Estimated by a model fitted to DFT

Q: What does estimated HSE06 give for one As atom in place of a host Ge atom paired with the C-on-Ge substitution at nearest-neighbour distance in rutile GeO2?
A: The binding energy with the Fermi level at the valence band's top is 0.09 eV.